Os(0001) on AlPO4(10−12) (berlinite structure); ML-r2SCAN+rVV10 (remark: this method failed a lab check); θ_c: 136 deg
Ir(111) on PbWO4(101) (scheelite structure); ML-r2SCAN+rVV10 (remark: this method failed a lab check); θ_c: 137 deg
TiN(001) on CaMoO4(112) (scheelite structure); ML-r2SCAN+rVV10 (remark: this method failed a lab check); θ_c: 118 deg
V-ended VB2(0001) (aluminium diboride structure)–Re(0001) interface; ML-r2SCAN+rVV10 (remark: this method failed a lab check); θ_c: 35 deg
NaCl(110) (rock salt structure)–Cr(110) interface; ML-r2SCAN+rVV10 (remark: this method failed a lab check); θ_c: 140 deg
CuAu(101) on TiO2-ended SrTiO3(001) (cubic perovskite structure); ML-r2SCAN+rVV10 (remark: this method failed a lab check); θ_c: 106 deg
In2O3(11−20) (corundum structure)–TiN(001) interface; ML-r2SCAN+rVV10 (remark: this method failed a lab check); θ_c: 82 deg
Nb2O5(100) (B-type pentoxide structure)–Na(110) interface; ML-r2SCAN+rVV10 (remark: this method failed a lab check); θ_c: 1 deg
ZnF2(100) (rutile structure)–Pd(001) interface; ML-r2SCAN+rVV10 (remark: this method failed a lab check); θ_c: 133 deg
MoB2(10−14) (rhombohedral MoB2 structure)–Al3Sc(111) interface; ML-r2SCAN+rVV10 (remark: this method failed a lab check); θ_c: 8 deg
HfC(110) (rock salt structure)–Cr(110) interface; ML-r2SCAN+rVV10 (remark: this method failed a lab check); θ_c: 62 deg
Pb(111) on C(0001) (graphite structure); ML-r2SCAN+rVV10 (remark: this method failed a lab check); θ_c: 101 deg